Estimated by a model fitted to DFT

When the hexagonal strontium(0001)/β-NaN₃(112̄0) interface is calculated with estimated r²SCAN+rVV10 (remark: this method failed a lab check: work of separation), the W_sep is 0.51 J m-2. When the monoclinic zirconium tritelluride (101̄)/tetragonal zinc tin phosphide (110) interface is calculated with estimated r²SCAN+rVV10 (remark: this method failed a lab check: work of separation), the W_sep is 0.72 J m-2.